Surrogate-model predictions

Task: estimate the ML-estimated r2SCAN result for interstitial Pd atoms, q = +3 in GaN (P63mc) (wurtzite).
Answer: diffusion barrier 1.24 eV